Output of a DFT surrogate for real and hypothetical materials

When a dilute solid solution of tungsten in hafnium metal (P6₃/mmc) is calculated with ML-r²SCAN, the heat of solution from its element is 1.38 eV.